Output of a DFT surrogate for materials that may not exist (not simulated directly)

ML-DFT (r2SCAN) predicts that a molybdenum phosphide/indium phosphide (110) stack has an interface energy per unit area of 1.4 J m⁻².
ML-DFT (r2SCAN) predicts that a TaCr2/silicon(001) stack, with interfacial Ga has an interface energy per unit area of 0.9 J m⁻².
ML-DFT (r2SCAN) predicts that a Ti3Rh5/silicon(001) stack, with interfacial Te has an interface energy per unit area of 0.3 J m⁻².
ML-DFT (r2SCAN) predicts that CoSi on 3C-SiC(001) has an interface energy per unit area of 2.2 J m⁻².
ML-DFT (r2SCAN) gives a copper(II) sulfide/6H-SiC(0001) stack an interface energy per unit area of 1.3 J m⁻².
ML-DFT (r2SCAN) gives a tantalum disulfide/silicon(110) stack, with interfacial Sb an interface energy per unit area of 0.6 J m⁻².
ML-DFT (r2SCAN) predicts that HfW2 on 4H-SiC(000-1) has an interface energy per unit area of 0.7 J m⁻².
ML-DFT (r2SCAN) predicts that a titanium diboride/cadmium telluride (110) stack has an interface energy per unit area of 2.2 J m⁻².
ML-DFT (r2SCAN) predicts that a vanadium nitride/beryllium telluride (001) stack has an interface energy per unit area of 0.6 J m⁻².
ML-DFT (r2SCAN) predicts that an IrSn2/diamond(110) stack has an interface energy per unit area of 4.5 J m⁻².
ML-DFT (r2SCAN) gives a palladium hydride/AlGaSb2(110) stack an interface energy per unit area of -0.7 J m⁻².
ML-DFT (r2SCAN) predicts that an iron/diamond(110) stack has an interface energy per unit area of 5.1 J m⁻².
ML-DFT (r2SCAN) predicts that TiGa3 on GaSb(001) has an interface energy per unit area of 1.1 J m⁻².
ML-DFT (r2SCAN) gives a tantalum diboride/Ga2AsSb(001) stack an interface energy per unit area of 1.3 J m⁻².
ML-DFT (r2SCAN) gives a diplatinum silicide/AlGaSb2(110) stack an interface energy per unit area of 0.3 J m⁻².
ML-DFT (r2SCAN) gives a molybdenum monoboride/AlGaN2(10-10) stack an interface energy per unit area of 2.6 J m⁻².
ML-DFT (r2SCAN) gives TiFe2Ga on AlN(10-10) an interface energy per unit area of 2.1 J m⁻².
ML-DFT (r2SCAN) predicts that CaAg on Si(110) has an interface energy per unit area of 0.2 J m⁻².
ML-DFT (r2SCAN) predicts that ZrB2 on GaP(110) has an interface energy per unit area of 1.4 J m⁻².
ML-DFT (r2SCAN) gives a LaGa2/O-terminated diamond(001) stack an interface energy per unit area of -4.0 J m⁻².
ML-DFT (r2SCAN) predicts that Pt3In on CdSe(10-10) has an interface energy per unit area of 0.8 J m⁻².
ML-DFT (r2SCAN) predicts that a zirconium carbide/aluminum antimonide (110) stack has an interface energy per unit area of 0.8 J m⁻².
ML-DFT (r2SCAN) gives a palladium diarsenide/c-BN(001) stack an interface energy per unit area of 5.0 J m⁻².
ML-DFT (r2SCAN) predicts that Ti3Pt on ZnO(000-1) has an interface energy per unit area of -4.2 J m⁻².
ML-DFT (r2SCAN) gives a V3B2/cadmium selenide (000-1) stack an interface energy per unit area of 1.2 J m⁻².
ML-DFT (r2SCAN) gives a PdCu/diamond(001) stack an interface energy per unit area of 4.2 J m⁻².
ML-DFT (r2SCAN) gives an YCu5/InAlP2(110) stack an interface energy per unit area of 0.1 J m⁻².
ML-DFT (r2SCAN) gives a Cu2As/silicon(110) stack an interface energy per unit area of 0.5 J m⁻².
ML-DFT (r2SCAN) predicts that TaNi2 on Ge(001) has an interface energy per unit area of 0.9 J m⁻².
ML-DFT (r2SCAN) gives a molybdenum disilicide/In2AsP(001) stack an interface energy per unit area of 1.8 J m⁻².
ML-DFT (r2SCAN) gives NiAl on Si(110), with segregated S an interface energy per unit area of 0.9 J m⁻².
ML-DFT (r2SCAN) predicts that a nickel monocarbide/aluminum nitride (0001) stack has an interface energy per unit area of 1.7 J m⁻².